A fitted model's guesses for known or invented materials:

Ca3 Ge2 Mg3 O10 (Cmcm) was studied in ML-r2SCAN, where its electronic contribution to the dielectric constant equals 3.16. Within ML-r2SCAN, the amorphous SiO$_2$/HfO$_2$ interface modified by an oxide layer of 75 at.% In and 25 at.% V on a cation basis (remark: a learned potential made the glass; this method failed a lab check; the HfO2 is largely crystalline) is found to have a ΔV$_T$ of -0.130 V. LaRhO$_3$(001) (Pnma) with a MgWO$_4$(11-1) (P2/c) overlayer was studied in ML-r²SCAN+rVV10 with HSE06 band edges, where its valence band step from LaRhO$_3$ to MgWO$_4$ equals -2.17 eV. Na1 Ra1 Sb1 (P-62m) (temperature: 300) was studied in ML-r²SCAN+rVV10, where its average LTC at 300 K excluding isotope scattering, from r2SCAN Boltzmann transport calculations equals 1.71 W/(m·K). BaGeF6 (R-3) was studied in ML-r2SCAN, where its electronic contribution to the dielectric constant equals 2.28. Within ML-r²SCAN+rVV10 with HSE06 band edges, Co(111) (Fm-3m)/ZnS(110) (F-43m) (remark: this method failed a lab check) is found to have a Schottky barrier Φ$_n$ of 1.06 eV. Se vacancy in Ac2Si2Se7 (P21/c) was studied in an ML model of the study of a defect (r²SCAN, against HSE06's band edges) (remark: further charges may be stable), where its mid-gap defect formation energy in the most favourable chemical-potential limit equals 1.30 eV. N substituting for O ($\mathrm{N_{O}}$) in xenotime-type ErAsO$_4$ (in the growth environment that most promotes this defect) was studied in ML-r²SCAN with HSE06 band edges (remark: further charges may be stable), where its formation energy ΔE$_f$ with the Fermi level at the center of the bandgap equals 3.38 eV. Ta3B4 on 3C-SiC(110) was studied in ML-r²SCAN with HSE06 band edges (remark: this method failed a lab check), where its Schottky barrier Φ$_n$ equals 0.67 eV. The (001) surface of Sr2Sn (Pnma) (from the bulk band edges) was studied in ML-HSE06, where its IP equals 2.57 eV. Nd$_{0.6}$Ho$_{0.4}$O$_{1.29}$N$_{0.14}$/4H-SiC was studied in ML-r²SCAN with hybrid band edges (remark: a learned potential made the glass; this method failed a lab check; 4f levels left out), where its conduction band step from 4H-SiC to Nd$_{0.6}$Ho$_{0.4}$O$_{1.29}$N$_{0.14}$ equals -0.11 eV. GaP(111)B (F-43m) with a SiGe(110) (F-43m) overlayer was studied in ML-r²SCAN+rVV10 with HSE06 band edges, where its valence band step from GaP to SiGe equals 0.69 eV. a (010)-oriented Rh7 Se4 surface (P2$_1$2$_1$2) was studied in ML-RPBE, where its E$_{ads}$ of OH (RPBE) equals 0.52 eV. Within an ML model of a dielectric-dependent hybrid+SOC, the junction between BiAl0.25Y0.75O3 and PbSnO3 on a (001) GdScO3 substrate (remark: this method failed a lab check) is found to have a conduction band step from BiAl$_{0.25}$Y$_{0.75}$O$_3$ to PbSnO$_3$ of -0.81 eV. In3 La1 Se1 Te4 (C2) was studied in ML-r²SCAN+rVV10 (remark: without LO-TO splitting), where its maximum zone-center phonon frequency (no LO-TO splitting) equals 210 cm⁻¹. B1 Ba1 K1 O8 P2 (P-1) was studied in ML-HSE06 (remark: without LO-TO splitting), where its maximum zone-center phonon frequency (no LO-TO splitting) equals 1293 cm⁻¹. The (031) surface of Na3ReW4O12 (Amm2) was studied in ML-r2SCAN, where its specific surface energy equals 1.46 J/m^2. Within ML-r2SCAN, LiRa2Zr(PO4)3 (P63) is found to have a rigidity modulus of 33.0 GPa. a-Si$_{33.6}$Sr$_{2.3}$B$_{1.9}$O$_{42.3}$N$_{19.9}$ was studied in ML-r²SCAN+rVV10 (remark: a learned potential made the glass), where its formation energy E$_f$ equals -2.27 eV per atom. The (001) surface of La3Ga4 (Immm) was studied in an ML model of the study of adsorption in HSE06 (starting from r²SCAN's structures), where its hybrid-DFT (HSE06) adsorption energy for *O equals -1.54 eV. Within ML-HSE06, Au8 Br2 K1 (I422) is found to have an estimated E$_g$ of 0.00 eV. Within ML-r²SCAN+rVV10 and HSE06, CrV2O3F3 (Pmn21) is found to have an ε$_s$ of 11.1. Within ML-r2SCAN, a (010)-oriented Au1 Sc5 surface (Cmmm) is found to have a specific surface energy of 1.22 J/m^2. Within ML-r²SCAN+rVV10, a-Mg$_{22}$Hf$_{18.7}$O$_{59.3}$ (remark: a learned potential made the glass) is found to have a volumetric mass density of 6.75 g/cc. PbSnO$_3$/LaScO$_3$ grown on Sr$_{0.5}$Pb$_{0.5}$SnO$_3$(001) was studied in an ML model of a dielectric-dependent hybrid+SOC (remark: this method failed a lab check), where its valence band step from LaScO$_3$ to PbSnO$_3$ equals 0.57 eV. Within ML-r²SCAN+rVV10 with HSE06 band edges, NbAs$_2$(20-1) (C2/m)/CaCO$_3$(10-14) (R-3c) (remark: this method failed a lab check) is found to have a Schottky barrier Φ$_n$ of 3.84 eV. Within ML-HSE06, the (100) surface of Ba2NiMoO6 (Fm-3m) (from the bulk band edges) is found to have an IP of 4.98 eV. Within ML-r2SCAN, Fe2 In1 Tb2 (P1) is found to have a bare plasma frequency ω$_{pl}$ of 1.80 eV. Vacancy-mediated O self-diffusion in Ca16 Hf7 O48 Ti7 Zr2 (I4mm) (ion charge: -2, path: the easiest) was studied in ML-HSE06 on a learned potential's paths, where its migration energy equals 0.84 eV. Within ML-r²SCAN+rVV10, MgSn2Te4 (Cmcm) is found to have an E$_f$ of -0.38 eV per atom. ScGa$_3$ deposited on InAlP$_2$(001) was studied in ML-r²SCAN with HSE06 band edges (remark: this method failed a lab check), where its Schottky barrier Φ$_n$ equals 0.88 eV. Within ML-r2SCAN, C2 Mg1 N3 Ti4 (Immm) is found to have a rigidity modulus of 204 GPa.